Predictions of a model fitted to DFT for possibly hypothetical materials (not first-principles results):

Zn2GaSbN4 (Pmn21), Zn-on-Ga antisite | ML-DD-RSH-CAM (remark: further charges may be stable) | (0/-1) CTL above the VBM: 0.35 eV
LaCl3 (P63/m), interstitial Cl | ML-r2SCAN+rVV10 with HSE06 band edges (remark: further charges may be stable) | (0/-1) CTL above the VBM: 2.48 eV
Tl3VSe2S2 (Fmm2), Tl-on-vanadium antisite | ML-DD-RSH-CAM (remark: further charges may be stable) | (0/-1) CTL above the VBM: 0.73 eV
InGaN2 (Pmc21), Mg-on-Ga substitution | ML-r2SCAN with HSE06 band edges (remark: further charges may be stable) | (0/-1) CTL above the VBM: 0.06 eV
Zn4Se3S (R3m), N-on-S substitution | ML-HSE06 (remark: further charges may be stable) | (0/-1) CTL above the VBM: 0.09 eV
PbLa2Te4 (I-42d), In-on-Pb substitution | ML-r2SCAN+rVV10 with HSE06 band edges (remark: further charges may be stable) | (0/-1) CTL above the VBM: 0.68 eV
Ca3ZrSi2O9 (P21/c), Li-on-Ca substitution | ML-r2SCAN with HSE06 band edges (remark: further charges may be stable) | (0/-1) CTL above the VBM: 1.46 eV
TiSn2O4 (P42/mbc), Si on Ti's site | ML-r2SCAN with HSE06 band edges (remark: further charges may be stable) | (0/-1) CTL above the VBM: 1.80 eV
Mg2InPN4 (Pmn21), Li-on-Mg substitution | ML-HSE06 (remark: further charges may be stable) | (0/-1) CTL above the VBM: 0.71 eV
monoclinic SrAl2O4, Ni-on-Sr substitution | ML-r2SCAN with HSE06 band edges (remark: further charges may be stable) | (0/-1) CTL above the VBM: 4.16 eV
WMoPo2Se2 (P-6m2), N-on-Po substitution | ML-r2SCAN+rVV10 with HSE06 band edges (remark: further charges may be stable) | (0/-1) CTL above the VBM: 0.54 eV
Zn2GeSiP4 (I-4), Al-on-Si substitution | ML-r2SCAN with HSE06 band edges (remark: further charges may be stable) | (0/-1) CTL above the VBM: 0.03 eV
InSnSe (R-3m), P on Se's site | ML-r2SCAN+rVV10 with HSE06 band edges (remark: further charges may be stable) | (0/-1) CTL above the VBM: 0.01 eV
Li2CaSn2Te4 (R3m), vacancy on the Sn sublattice | ML-r2SCAN+rVV10 with HSE06 band edges (remark: further charges may be stable) | (0/-1) CTL above the VBM: 0.01 eV
Pd2TeO3 (P21/c), vacancy on the Pd sublattice | ML-HSE06 (remark: further charges may be stable) | (0/-1) CTL above the VBM: 0.24 eV
Zn3In2Se6 (R3), N on Se's site | ML-r2SCAN+rVV10 with HSE06 band edges (remark: further charges may be stable) | (0/-1) CTL above the VBM: 0.35 eV
Zn2BO2N (Cmc21), N-on-O antisite | ML-r2SCAN with HSE06 band edges (remark: further charges may be stable) | (0/-1) CTL above the VBM: 1.55 eV
Ag2Pr2TeSe3 (P-1), vacancy on the Ag sublattice | ML-r2SCAN+rVV10 with HSE06 band edges (remark: further charges may be stable; 4f levels left out) | (0/-1) CTL above the VBM: 0.01 eV
C7H9N3O (Fm-3m), vacancy on the C sublattice | ML-HSE06 (remark: further charges may be stable) | (0/-1) CTL above the VBM: 3.70 eV
Mg6SeS5 (C2/m), Al on Mg's site | ML-r2SCAN with HSE06 band edges (remark: further charges may be stable) | (0/-1) CTL above the VBM: 3.30 eV
Ag3NbSe2Te2 (Cmm2), Se vacancy | ML-r2SCAN+rVV10 with HSE06 band edges (remark: further charges may be stable) | (0/-1) CTL above the VBM: 1.66 eV
Ca2InSbN4 (Pmn21), Li-on-Ca substitution | ML-DD-RSH-CAM (remark: further charges may be stable) | (0/-1) CTL above the VBM: 1.17 eV
(H3O)LiSO4 (Pna21), N on O's site | ML-r2SCAN with HSE06 band edges (remark: further charges may be stable) | (0/-1) CTL above the VBM: 2.20 eV
SrS3 (P-421m), O-on-S substitution | ML-DD-RSH-CAM (remark: further charges may be stable) | (0/-1) CTL above the VBM: 2.26 eV
Ra3Y3As2P3O20 (Pc), vacancy on the As sublattice | ML-HSE06 (remark: further charges may be stable) | (0/-1) CTL above the VBM: 2.36 eV
CsBF4 (Pnma), Si-on-B substitution | ML-r2SCAN with HSE06 band edges (remark: further charges may be stable) | (0/-1) CTL above the VBM: 7.70 eV
B4SnO7 (R3c), Be-on-B substitution | ML-HSE06 (remark: further charges may be stable) | (0/-1) CTL above the VBM: 0.78 eV
CuScSeS (P3m1), N-on-S substitution | ML-HSE06 (remark: further charges may be stable) | (0/-1) CTL above the VBM: 0.02 eV
HgIn4P4S (R3m), La-on-Hg substitution | ML-r2SCAN+rVV10 with HSE06 band edges (remark: further charges may be stable) | (0/-1) CTL above the VBM: 1.44 eV
BeZnSi2P4 (I-4), Pt-on-Zn substitution | ML-r2SCAN with HSE06 band edges (remark: further charges may be stable) | (0/-1) CTL above the VBM: 1.29 eV
Y2O3 (Ia-3), N on O's site | ML-r2SCAN with HSE06 band edges (remark: further charges may be stable) | (0/-1) CTL above the VBM: 2.42 eV
Pb5TeO8 (P21/c), Co on O's site | ML-r2SCAN with HSE06 band edges (remark: further charges may be stable) | (0/-1) CTL above the VBM: 2.07 eV